{"compound": "Fe4ScTh5", "space_group": "P4/mmm", "method": "ML-r2SCAN meta-GGA", "permittivity at 633 nm (ε2)": 27}
{"compound": "Re2NS2Cl11", "space_group": "C2", "method": "ML-r2SCAN with spin–orbit coupling", "r2SCAN gap with the coupling [eV]": 1.2}
{"compound": "Rh9Pt4Pd27Zn8", "space_group": "P4/mmm", "method": "ML-r2SCAN meta-GGA", "interband ε2 (2 eV)": 20}
{"compound": "TaVBi2S4", "space_group": "P21", "method": "ML-r2SCAN meta-GGA", "net magnetic moment [μB per atom]": 0.00}